A fitted model's guesses (not calculations).

1. 55.5P2O5·31.9CaO·12.6Al2O3 glass: ML-r²SCAN (remark: a learned potential made the glass) static relative permittivity 5.80
2. 70.1B2O3·11.2Y2O3·13.1SiO2·5.6Ta2O5 glass: ML-r²SCAN (remark: a learned potential made the glass) static relative permittivity 5.96
3. 45HfO2·30SiO2·14.4Al2O3·10.6La2O3 glass: ML-r²SCAN (remark: a learned potential made the glass) static relative permittivity 13.3
4. Hf45Sn12Ti4Te39 glass: ML-r²SCAN (remark: a learned potential made the glass) static relative permittivity 20.3
5. 60Nb2O5·40P2O5 glass: ML-r²SCAN (remark: a learned potential made the glass) static relative permittivity 14.7
6. 83SiO2·6.4Al2O3·10.6WO3 glass: ML-r²SCAN (remark: a learned potential made the glass) static relative permittivity 4.44
7. amorphous B68Sr32 oxide: ML-r²SCAN (remark: a learned potential made the glass) static relative permittivity 7.49
8. Hf0.84Y0.16O0.96N0.64 glass: ML-r²SCAN (remark: a learned potential made the glass) static relative permittivity 23.2
9. amorphous Ca48Ti35La17 oxide: ML-r²SCAN (remark: a learned potential made the glass) static relative permittivity 18.0
10. amorphous Sn54Ge28Al18 oxide: ML-r²SCAN (remark: a learned potential made the glass) static relative permittivity 12.0
11. amorphous H42La25N33 at 1.859 g/cm³: ML-r²SCAN (remark: a learned potential made the glass) static relative permittivity 16.7
12. amorphous Si88B10Bi2 oxide: ML-r²SCAN (remark: a learned potential made the glass) static relative permittivity 3.83
13. 51.6Al2O3·41.3ZrO2·7.1Y2O3 glass: ML-r²SCAN (remark: a learned potential made the glass) static relative permittivity 13.3
14. 47.3HfO2·45.2ZnO·4.8Ga2O3·2.7In2O3 glass: ML-r²SCAN (remark: a learned potential made the glass) static relative permittivity 16.5
15. Bi23Te77 glass: ML-r²SCAN (remark: a learned potential made the glass) static relative permittivity 39.2
16. amorphous Al55Ni19Si18K8 oxide: ML-r²SCAN (remark: a learned potential made the glass) static relative permittivity 7.6